# Output of a DFT surrogate for possibly hypothetical materials (not simulated directly)

formula & space group & theory & resistivity–mean free path product along the worst axis [×10⁻¹⁶ Ω m²] \\
\hline
orthorhombic FeCoAs2 & Pmn21 & ML-r²SCAN & 53 \\
hexagonal MgRh6P4 & P-6m2 & ML-r²SCAN & 25 \\
rhombohedral SrIrGe3 & R-3m & ML-r²SCAN & 28 \\
MgZn11Cr3Ni12 & P4/mmm & ML-r²SCAN & 29 \\